ML estimates

With ML-DFT-HSE06, we obtain for La2TbTiO6 [P2_1/m, no. 11] (remark: 4f levels left out) an estimated band gap of 2.46 eV.
With ML-DFT-HSE06, we obtain for Zn6(P3O10)(P2O7)2 [P2_1/m, no. 11] an estimated band gap of 0.00 eV.